AgHf(BO3)2 (No. 15) by ML-r²SCAN shifted to the HSE06 gap => efficiency of an ideal solar cell 0.5 μm thick by direct absorption 24.0 %
Sn2PoBr2 (No. 166) by ML-r²SCAN+rVV10 shifted to the HSE06 gap => efficiency of an ideal solar cell 0.5 μm thick by direct absorption 22.3 %
C16H15HfO2 (No. 2) by ML-r²SCAN+rVV10 shifted to the HSE06 gap => efficiency of an ideal solar cell 0.5 μm thick by direct absorption 1.0 %
Mn5Zr4O14 (No. 2) by ML-r²SCAN+U shifted to the HSE06 gap => efficiency of an ideal solar cell 0.5 μm thick by direct absorption 22.1 %
C12H19PO4 (No. 4) by ML-r²SCAN+rVV10 shifted to the HSE06 gap => efficiency of an ideal solar cell 0.5 μm thick by direct absorption 0.0 %
ZrI4 (C2/c) by ML-r²SCAN shifted to the HSE06 gap+SOC => efficiency of an ideal solar cell 0.5 μm thick by direct absorption 13.8 %
Cs2SrSbH (No. 123) by ML-r²SCAN+rVV10 shifted to the HSE06 gap => efficiency of an ideal solar cell 0.5 μm thick by direct absorption 24.7 %
InTa(PO4)2(SeO4) (No. 9) by ML-r²SCAN shifted to the HSE06 gap => efficiency of an ideal solar cell 0.5 μm thick by direct absorption 0.0 %
ScTe3AsPbSe5O9 (No. 160) by ML-r²SCAN shifted to the HSE06 gap => efficiency of an ideal solar cell 0.5 μm thick by direct absorption 7.8 %
Na2ZnGe2Te6 (No. 8) by ML-r²SCAN shifted to the HSE06 gap => efficiency of an ideal solar cell 0.5 μm thick by direct absorption 23.8 %
C6H4Br2N2O (No. 160) by ML-r²SCAN+rVV10 shifted to the HSE06 gap => efficiency of an ideal solar cell 0.5 μm thick by direct absorption 0.0 %
K2Yb(SO4)F3 (No. 60) by ML-r²SCAN+U shifted to the HSE06 gap => efficiency of an ideal solar cell 0.5 μm thick by direct absorption 0.0 %
Mg2ZnNi3P6Se21 (No. 2) by ML-r²SCAN+rVV10 shifted to the HSE06 gap => efficiency of an ideal solar cell 0.5 μm thick by direct absorption 19.5 %
SrMg2AsN (Cmcm) by ML-r²SCAN shifted to the HSE06 gap => efficiency of an ideal solar cell 0.5 μm thick by direct absorption 19.5 %
Na3Ca3As2P (No. 189) by ML-r²SCAN+rVV10 shifted to the HSE06 gap => efficiency of an ideal solar cell 0.5 μm thick by direct absorption 20.9 %
Mn3(AsO4)2 (No. 14) by ML-r²SCAN+U shifted to the HSE06 gap => efficiency of an ideal solar cell 0.5 μm thick by direct absorption 0.3 %
C15H9FZn (P21) by ML-r²SCAN+rVV10 shifted to the HSE06 gap => efficiency of an ideal solar cell 0.5 μm thick by direct absorption 1.5 %
Cd7H12Cl2 (P-6) by ML-r²SCAN shifted to the HSE06 gap => efficiency of an ideal solar cell 0.5 μm thick by direct absorption 0.4 %
AlIn5Ga3AgTe12 (P-1) by ML-r²SCAN+rVV10 shifted to the HSE06 gap => efficiency of an ideal solar cell 0.5 μm thick by direct absorption 24.0 %
NaSeSbS3 (No. 11) by ML-r²SCAN shifted to the HSE06 gap+SOC => efficiency of an ideal solar cell 0.5 μm thick by direct absorption 27.0 %
Sr2ScGaSe5 (No. 36) by ML-r²SCAN+rVV10 shifted to the HSE06 gap => efficiency of an ideal solar cell 0.5 μm thick by direct absorption 15.4 %
Cs2LiReH6 (No. 164) by ML-r²SCAN shifted to the HSE06 gap => efficiency of an ideal solar cell 0.5 μm thick by direct absorption 4.5 %
CeHTe (P-6m2) by ML-r²SCAN shifted to the HSE06 gap => efficiency of an ideal solar cell 0.5 μm thick by direct absorption 14.9 %
Cs2PtH6 (No. 225) by ML-r²SCAN shifted to the HSE06 gap => efficiency of an ideal solar cell 0.5 μm thick by direct absorption 0.0 %
Rb2Pa(PO4)2 (No. 147) by ML-r²SCAN shifted to the HSE06 gap => efficiency of an ideal solar cell 0.5 μm thick by direct absorption 0.2 %
Sb2SSi2 (No. 36) by ML-r²SCAN shifted to the HSE06 gap => efficiency of an ideal solar cell 0.5 μm thick by direct absorption 16.7 %
Cs3RbNa2As2 (No. 156) by ML-r²SCAN+rVV10 shifted to the HSE06 gap => efficiency of an ideal solar cell 0.5 μm thick by direct absorption 18.5 %
NaLiAl2Si2O8 (No. 1) by ML-r²SCAN shifted to the HSE06 gap => efficiency of an ideal solar cell 0.5 μm thick by direct absorption 0.0 %
HgMnAl4S8 (No. 147) by ML-r²SCAN shifted to the HSE06 gap => efficiency of an ideal solar cell 0.5 μm thick by direct absorption 4.7 %
Sr2Hf7O16 (No. 148) by ML-r²SCAN shifted to the HSE06 gap => efficiency of an ideal solar cell 0.5 μm thick by direct absorption 0.0 %
Si14H20Sb4S (No. 4) by ML-r²SCAN+rVV10 shifted to the HSE06 gap => efficiency of an ideal solar cell 0.5 μm thick by direct absorption 9.0 %
Si3Cl8 (No. 219) by ML-r²SCAN+rVV10 shifted to the HSE06 gap => efficiency of an ideal solar cell 0.5 μm thick by direct absorption 0.0 %